Estimated by a model fitted to DFT

At the estimated r²SCAN+rVV10 level, tetragonal WSi2(001) deposited on tetragonal CaO2(001) (remark: this method failed a lab check: work of separation) shows a W_sep of 4.99 J m⁻².
According to estimated r²SCAN+rVV10, cubic HfB12(111) deposited on trigonal HfTe2(0001) has a W_sep of 0.5 J m⁻².
According to estimated r²SCAN+rVV10, tetragonal TaAs(001) deposited on rhombohedral RbLaO2(10-14) (remark: this method failed a lab check: work of separation) has a W_sep of 1.26 J m⁻².
At the estimated r²SCAN+rVV10 level, cubic Ir(110) deposited on cubic KH(110) (remark: this method failed a lab check: work of separation) shows a W_sep of 2.03 J m⁻².
According to estimated r²SCAN+rVV10, rhombohedral SnSb2Te4(0001) deposited on rhombohedral AgScO2(0001) has a W_sep of 1.04 J m⁻².
According to estimated r²SCAN+rVV10, hexagonal Pd2Si(11-21) deposited on trigonal PdTe2(0001) has a W_sep of 1.3 J m⁻².
At the estimated r²SCAN+rVV10 level, Fm-3m Ac(111) on P-3m1 PtTe2(0001) shows a W_sep of 1.98 J m⁻².
At the estimated r²SCAN+rVV10 level, Fm-3m Co2MnSi(110) on P-4m2 AlGaAs2(001) [zincblende (100)] (remark: this method failed a lab check: work of separation) shows a W_sep of 1.7 J m⁻².
According to estimated r²SCAN+rVV10, P-3m1 MgI2(0001) on P41212 SiO2(001) has a W_sep of 0.29 J m⁻².
According to estimated r²SCAN+rVV10, tetragonal Ta2B(211) deposited on tetragonal NbGa3(112) has a W_sep of 3.76 J m⁻².
According to estimated r²SCAN+rVV10, cubic CsPbCl3(100) deposited on tetragonal BaSrTi2O6(110) [perovskite (100)] has a W_sep of 1.14 J m⁻².
According to estimated r²SCAN+rVV10, tetragonal TiGa3(112) deposited on cubic PrMg(110) has a W_sep of 2.25 J m⁻².
At the estimated r²SCAN+rVV10 level, cubic LaAlO3(100) deposited on hexagonal MgTe(11-20) shows a W_sep of 0.95 J m⁻².
According to estimated r²SCAN+rVV10, hexagonal Mg(0001) deposited on tetragonal Ti5Se4(110) has a W_sep of 0.82 J m⁻².
According to estimated r²SCAN+rVV10, cubic NiSi2(111) deposited on tetragonal TeO2(110) (remark: this method failed a lab check: work of separation) has a W_sep of 1.56 J m⁻².
According to estimated r²SCAN+rVV10, Cr(110) on Hf-ended HfB2(0001) (aluminium diboride structure) (remark: this method has passed no lab check, and failed one on pairs that react) has a W_sep of 4.96 J m⁻².
According to estimated r²SCAN+rVV10, cubic AuZn(110) deposited on hexagonal Nb2AlC(10-10) has a W_sep of 2.32 J m⁻².
At the estimated r²SCAN+rVV10 level, cubic Fe(100) deposited on orthorhombic Pd3Te2(010) shows a W_sep of 3.23 J m⁻².
At the estimated r²SCAN+rVV10 level, P6/mmm ThNi2(0001) on Pm-3m NdHg(111) shows a W_sep of 3.01 J m⁻².
According to estimated r²SCAN+rVV10, tetragonal Hf3Si2(110) deposited on orthorhombic LaGaO3(110) (remark: this method failed a lab check: work of separation) has a W_sep of 3.19 J m⁻².
According to estimated r²SCAN+rVV10, tetragonal BaSe3(100) deposited on rhombohedral KYS2(0001) has a W_sep of 0.4 J m⁻².
At the estimated r²SCAN+rVV10 level, the Pd(001)–SrF2(111) interface (remark: this method failed a lab check: a work of adhesion's change between two substrates) shows a W_sep of 0.62 J m⁻².
According to estimated r²SCAN+rVV10, the Be(0001)–B-terminated MgB2(0001) interface (remark: this method has passed no lab check, and failed one on pairs that react) has a W_sep of 4.32 J m⁻².
According to estimated r²SCAN+rVV10, hexagonal Os(0001) deposited on monoclinic TaSb2(10-1) has a W_sep of 2.5 J m⁻².
According to estimated r²SCAN+rVV10, cubic Pb(110) deposited on tetragonal Bi2MgO6(110) (remark: this method failed a lab check: work of separation) has a W_sep of 2.88 J m⁻².
According to estimated r²SCAN+rVV10, Fe(110) on In2O3(01−12) (corundum structure) (remark: this method failed a lab check: a work of adhesion's change between two substrates) has a W_sep of 2.49 J m⁻².
At the estimated r²SCAN+rVV10 level, orthorhombic K2SO4(100) deposited on orthorhombic PbO(100) shows a W_sep of 0.27 J m⁻².
According to estimated r²SCAN+rVV10, cubic Ir(100) deposited on rhombohedral NaInSe2(10-14) (remark: this method failed a lab check: work of separation) has a W_sep of 1.98 J m⁻².
At the estimated r²SCAN+rVV10 level, tetragonal Mo2N(001) deposited on orthorhombic HfGe2(001) shows a W_sep of 2.66 J m⁻².
According to estimated r²SCAN+rVV10, hexagonal Dy(0001) deposited on tetragonal ZrS(001) has a W_sep of 1.81 J m⁻².
According to estimated r²SCAN+rVV10, the Ga(010)–PdCoO2(01−12) interface (remark: this method has passed no lab check, and failed one on pairs that react) has a W_sep of 2.19 J m⁻².
At the estimated r²SCAN+rVV10 level, cubic Cu(110) deposited on tetragonal Hf2Si(211) shows a W_sep of 3.52 J m⁻².